Estimates, from a fitted model

# ML-estimated electrical resistivity [μΩ cm]; ML-estimated Young's modulus E [GPa]; ML-estimated Debye temperature θ_D [K]; ML-estimated shear modulus [GPa]
CeNi3Ga: 73 130 281 46
TmOAg4Si2: 45.5 100 252 37
AlNi12: 10.1 220 455 80
Ce2Cr2AsSeS2: 660 90 261 35
Lu0.3Cr0.7B12: 44.8 430 1060 180
Rh0.49Sb2.51: 99 90 227 35
CaRh6Si4: 37.6 250 424 90
Fe0.7Bi0.3B2 (P63/mmc): 97 290 555 120
LaGe6: 45.7 100 300 39
MgAgBi: 44.7 55 176 20
InAgPt: 17.0 100 204 36
NdCr6Si5Rh6: 234 220 425 90
Y2SmC3: 111 140 386 56
Cr3Al2C: 276 210 456 80
TlNi1.8Mn0.2S2: 111 53 195 21
La2MnB2C: 198 140 364 57